Rough figures, taken from calculations and perturbed at random

monoclinic HfO2, one W atom in place of a host Hf atom next to the O monovacancy by approximate HSE06 → energy of the -1/-2 transition above the valence band top 4.85 eV
α-Al2O3, C in place of one O atom paired with a vacancy on the O site by approximate HSE06 (remark: C_O–v_O(+6) can rearrange into a lower defect; the host may rearrange around C_O–v_O(+6); C_O–v_O(+6) may not be converged; C_O–v_O(+5) can rearrange into a lower defect; C_O–v_O(+5) may not be converged) → transition level for +6/+5 relative to the VBM 0.76 eV